# Output of a DFT surrogate for possibly hypothetical materials (not first-principles results)

praseodymium ruthenate (Fd-3m) was studied in ML-HSE06 hybrid DFT (remark: 4f levels left out), where its predicted band gap equals 1.44 eV.
Within ML-HSE06 hybrid DFT, Al32PN31 (P-43m) is found to have a predicted band gap of 3.56 eV.
Within ML-HSE06 hybrid DFT, Fr3AlO (Pnma) is found to have a predicted band gap of 0.00 eV.
Within ML-HSE06 hybrid DFT, Mn6GePo4 (I4/mmm) is found to have a predicted band gap of 1.01 eV.
Cd2Ga3GeP3S3 (R3m) was studied in ML-HSE06+D3, where its predicted band gap equals 1.53 eV.
Mg2Tm3As3TeS (Cm) was studied in ML-HSE06 hybrid DFT (remark: 4f levels left out), where its predicted band gap equals 0.80 eV.
Within ML-HSE06 hybrid DFT, Ag2WF8 (P-3m1) is found to have a predicted band gap of 3.62 eV.
Bi2SbAsIr4Se4 (I-4m2) was studied in ML-HSE06 hybrid DFT, where its predicted band gap equals 0.20 eV.